Machine-learning estimates, not calculations

L10 MnPt (101)/cubic TbHg (100) interface / estimated r²SCAN+rVV10 / work per unit area to separate the interface into two free surfaces: 3.26 J/m2
I4/mmm Gd2BiO2(103) on P-4m2 AlGaAs2(100) [zincblende (110)] / estimated r²SCAN+rVV10 (remark: this method failed a lab check: work of separation) / work per unit area to separate the interface into two free surfaces: 0.96 J/m2
A15 Nb3Au (110)/cubic Nb3Ge (100) interface / estimated r²SCAN+rVV10 / work per unit area to separate the interface into two free surfaces: 4.52 J/m2
antiperovskite Ti3AlC (110)/cubic ScAl3 (100) interface / estimated r²SCAN+rVV10 / work per unit area to separate the interface into two free surfaces: 3.37 J/m2
P63/mcm Hf5Si3(10-10) on Fd-3m MgSc2S4(110) / estimated r²SCAN+rVV10 (remark: this method failed a lab check: work of separation) / work per unit area to separate the interface into two free surfaces: 2.23 J/m2
orthorhombic Sr3GeO (010)/hexagonal BeO (11-20) interface / estimated r²SCAN+rVV10 / work per unit area to separate the interface into two free surfaces: 1.06 J/m2
monoclinic MoO2 (10-1)/tetragonal Mo5Ge3 (110) interface / estimated r²SCAN+rVV10 / work per unit area to separate the interface into two free surfaces: 2.57 J/m2
tetragonal TaAs (103)/hexagonal TiSe (10-10) interface / estimated r²SCAN+rVV10 / work per unit area to separate the interface into two free surfaces: 0.79 J/m2
orthorhombic Ta5B6 (111)/β′-TaRu (111) interface / estimated r²SCAN+rVV10 / work per unit area to separate the interface into two free surfaces: 5 J/m2
I41/a BaAu2O4(112) on P63mc CdSe(10-10) / estimated r²SCAN+rVV10 / work per unit area to separate the interface into two free surfaces: 1.62 J/m2
Pm-3m Rb3AuO(100) on Pnma MoO3(100) / estimated r²SCAN+rVV10 / work per unit area to separate the interface into two free surfaces: 0.97 J/m2
Ca (111) on SiO2 (101) (α-cristobalite structure) / estimated r²SCAN+rVV10 (remark: this method failed a lab check: a work of adhesion's change between two substrates) / reversible work per unit area to separate the interface into two free surfaces: 0.76 J/m2
Re (0001) on YF3 (111) (β-YF3 structure) / estimated r²SCAN+rVV10 (remark: this method failed a lab check: a work of adhesion's change between two substrates) / reversible work per unit area to separate the interface into two free surfaces: 0.66 J/m2
tetragonal TiAl3 (101)/hexagonal Pd2Si (10-10) interface / estimated r²SCAN+rVV10 / work per unit area to separate the interface into two free surfaces: 3.61 J/m2
orthorhombic Hf3AlN (010)/tetragonal W2B (101) interface / estimated r²SCAN+rVV10 / work per unit area to separate the interface into two free surfaces: 4.96 J/m2
perovskite LaLuO3 (100)/tetragonal BaTiO3 (110) interface / estimated r²SCAN+rVV10 / work per unit area to separate the interface into two free surfaces: 2.65 J/m2